Surrogate-model predictions

baddeleyite-type hafnium dioxide, defect pair of a tin dopant on a hafnium site and an interstitial hydrogen atom by surrogate HSE06 → binding energy (energy released on pairing) for E<sub>F</sub> at the CBM -0.14 eV